Machine-learning estimates, not calculations

Crystal & System & Functional & Remark & Result \\
\hline
hexagonal gallium nitride & C_Ga-La_Ga associate & ML-predicted DFT-HSE06 & shallow levels aren't counted & transition level ε(+2/+1) measured from the VBM 0.33 eV \\
monoclinic hafnium oxide & I_O-V_O associate & ML-DFT-HSE06 & shallow levels aren't counted & transition level ε(−2/−3) measured from the VBM 5.61 eV \\